Estimated by a model fitted to DFT

According to ML-predicted hybrid DFT (HSE06), Al on La's site next to interstitial Mn in hexagonal La2O3 in P-3m1 has a pair binding energy for Al(La)⁰ + Mn(i)⁺³ → (Al(La)-Mn(i))⁺³ (positive if bound) of 1.12 eV.
According to ML-estimated hybrid DFT (HSE06), an O-on-N substitution next to an Ag-on-Ga substitution in GaN has a pair binding energy for neutral pair from neutral constituents (positive if bound) of 3.46 eV.
According to ML-hybrid DFT (HSE06), a C-on-O substitution next to an Ag-on-Zr substitution in monoclinic ZrO2 in P2_1/c has a pair binding energy for Ag(Zr)⁻³ + C(O)⁻² → (Ag(Zr)-C(O))⁻⁵ (positive if bound) of -1.18 eV.
At the surrogate hybrid DFT (HSE06) level, a H interstitial defect next to a Co interstitial defect in polar orthorhombic HfO2 in Pca2_1 shows a pair binding energy for neutral pair from neutral constituents (positive if bound) of 2.33 eV.
At the ML-hybrid DFT (HSE06) level, an O interstitial defect next to a Se-on-As substitution in GaAs shows a pair binding energy for Se(As)⁺¹ + O(i)⁰ → (Se(As)-O(i))⁺¹ (positive if bound) of 0.11 eV.
According to ML-hybrid DFT (HSE06), a Li interstitial defect next to an In-on-Al substitution in AlN has a pair binding energy for In(Al)⁰ + Li(i)⁻¹ → (In(Al)-Li(i))⁻¹ (positive if bound) of 0.81 eV.
At the surrogate hybrid DFT (HSE06) level, a Ga-on-Sn substitution next to a C-on-O substitution in cassiterite (SnO2) shows a pair binding energy for C(O)⁺⁴ + Ga(Sn)⁻¹ → (C(O)-Ga(Sn))⁺³ (positive if bound) of 2.92 eV.
At the estimated hybrid DFT (HSE06) level, Br on O's site next to K on Ga's site in β-Ga2O3 in C2/m shows a pair binding energy for EF = Ev + Eg/2 (positive if bound) of 1.22 eV.